CaZn2(VO4)2 (space group P-1) by ML-r²SCAN → vibrational free energy (298 K) 40 meV/atom
BaV2O6 (space group Pnma) by ML-r²SCAN → vibrational free energy (298 K) 41 meV/atom
Ca5MnO6 (space group #12) by ML-r²SCAN+U → vibrational free energy (298 K) 27 meV/atom
TiCrP (space group #189) by ML-r²SCAN → vibrational free energy (298 K) 28 meV/atom
SrMgSiO4 (space group P212121) by ML-r²SCAN → vibrational free energy (298 K) 53 meV/atom
GeMn2Ti3(PO4)6 (space group R3) by ML-r²SCAN+U → vibrational free energy (298 K) 69 meV/atom
ScZr3N2 (space group #194) by ML-r²SCAN → vibrational free energy (298 K) 20 meV/atom
Yb2FeAlO6 (space group #191) by ML-r²SCAN+U → vibrational free energy (298 K) 41 meV/atom